Throughout this document, values are a machine-learned model's estimates of what the named functional would produce, not calculations or measurements. Some random noise has been added.

The defect-defect binding energy for germanium containing Ti occupying one Ge site and the Hf_Ge substitutional defect as nearest neighbours (remark: all defects neutral), according to surrogate HSE06, is 1.8 eV.
The value we adopt for the surrogate HSE06 defect-pair binding energy of interstitial vanadium with B at a site normally held by Si as its nearest neighbour in silicon (remark: all defects neutral) is 1.4 eV.
At the surrogate HSE06 level, the trapping energy (energy released when the neutral cluster binds one more neutral interstitial) for one Sc atom in an interstitial position held at a complex of one vacancy and three As on adjoining lattice sites in silicon is about 3.4 eV.
Within the surrogate HSE06 approximation, the neutral-state binding energy for a pair of adjacent defects in Ge (Fd-3m) comprising the Na-on-Ge substitution and a substitutional Ca atom takes the value 2.6 eV.
Q: What is the surrogate HSE06 binding energy of the added interstitial for the Li_i defect bound to the dopant-decorated vacancy Ga2V in silicon (remark: all defects neutral)? A: 1.71 eV.
For reference, the surrogate HSE06 sequential binding energy (energy with which the preformed neutral cluster holds one further neutral interstitial) for the defect in Ge made by adding Mn at an interstitial site to the vacancy-centred SeV cluster is about 3.7 eV.
Our surrogate HSE06 estimate of the stepwise interstitial binding energy for an extra Al atom between lattice sites bound to the ZnV complex in Si (Fd-3m) (remark: all defects neutral) is 5.0 eV.
The surrogate HSE06 value of the binding energy (cost of moving the two defects far apart, all species neutral) for one Ag atom in an interstitial position and one Al atom in place of a host Si atom side by side in Si is 1.80 eV.
Method: surrogate HSE06; property: binding energy; structure: one B atom in place of a host Si atom paired with the Pt-on-Ge substitution at nearest-neighbour distance in SiGe, ordered as zinc blende (the real alloy is random) (remark: all defects neutral); value: -0.35 eV.
What does surrogate HSE06 give for the pair binding energy (neutral charge states, negative if unbound) of a complex of an extra Cu atom between lattice sites and interstitial vanadium at nearest-neighbour separation in Ge? 1.2 eV.
Within surrogate HSE06, the overall binding energy for a vacancy whose nearest neighbours include three Te and one Al in germanium (remark: all defects neutral) comes to 7.3 eV.
Based on surrogate HSE06, the pairing energy (isolated neutral defects minus neutral pair, positive if bound) for Cu at an interstitial site next to the Zr_Ge substitutional defect in germanium is estimated at about 2.3 eV.
Here the total binding energy (neutral cluster relative to all its separate neutral parts, positive if bound) for the Be2Sb2V complex in silicon is given by surrogate HSE06 as about 6.6 eV.
